# Neural-network predictions for known or invented materials

Li6SeO6 (space group R-3m), lithium–selenium anti-site defect pair, charge: 0 by ML-r2SCAN meta-GGA → swap energy ΔE_swap for two nearby atoms 4.31 eV
Ba2ZrSnO6 (space group Fm-3m), 300 K by ML-r2SCAN meta-GGA → κ_lat without phonon-isotope scattering 8.5 W/(m·K)